These calculated values have been blurred a little, so none is exact

[approximate r2SCAN] SnO2, Ta interstitial with charge +3, rutile (remark: At the lowest form or the saddle a carrier is only weakly bound, and spreads over much of the supercell): rate-limiting migration barrier (within the (0 0 1) plane) = 1.72 eV
[approximate r2SCAN] TaN (P-6m2), As_N + V_N complex, WC-type: migration energy (within the (0 0 1) plane) = 4.8 eV
[approximate r2SCAN] wurtzite ZnO, Si_Zn–V_Zn pair in the 0 charge state: rate-limiting migration barrier (within the (0 0 1) plane) = 2.93 eV
[approximate r2SCAN] Sc2O3 (Ia-3), Ca interstitial with charge +2, bixbyite: migration enthalpy (in all three dimensions) = 2.6 eV